formula & symmetry & system & functional & remark & result \\
\hline
AuTi$_{16}$V$_{7}$O$_{40}$ & #2 & - & ML-r2SCAN+U & - & bulk elastic modulus 175 GPa \\
Mo8P5 on ZnS(001) & - & - & ML-r2SCAN with HSE06 band edges & this method failed a lab check & Schottky barrier height for electrons 1.4 eV \\
TcAg2As3S3 & P-3 & (0001) surface, from the bulk band edges & ML-hybrid DFT (HSE06) & - & ionization potential (IP) 5.1 eV \\
Y$_{3}$Ti$_{2}$Zn$_{3}$ & #193 & - & ML-DFT (r2SCAN) & - & formation enthalpy -0.2 eV/atom \\